# Neural-network predictions for known or invented materials (not calculations)

Ac<sub>2</sub>U<sub>2</sub>O<sub>7</sub> (space group Fd-3m) was studied in ML-r²SCAN+U+rVV10 (remark: without LO-TO splitting), where its maximum zone-center phonon frequency (no LO-TO splitting) equals 611 1/cm.